Machine-learning estimates, not calculations

[ML-estimated HSE06] gallium phosphide, phosphorus–selenium defect pair (PGa–SeP): binding energy of the complex for E_F at the VBM (isolated defects minus complex) = -1.3 eV
[estimated HSE06] m-hafnium oxide, copper–fluorine defect pair (Cuᵢ–Fᵢ): binding energy of the complex for E_F at the CBM (isolated defects minus complex) = 0.22 eV
[estimated HSE06] beta-gallium oxide, iodine–copper defect pair (I_O–Cuᵢ): binding energy of the complex for neutral pair from neutral constituents (isolated defects minus complex) = 0.92 eV
[ML-estimated HSE06] ceria (CeO₂), copper–fluorine defect pair (Cuᵢ–Fᵢ): binding energy of the complex for Cuᵢ⁺¹ + Fᵢ⁻¹ ⇌ (Cuᵢ-Fᵢ)⁰ (isolated defects minus complex) = 0.62 eV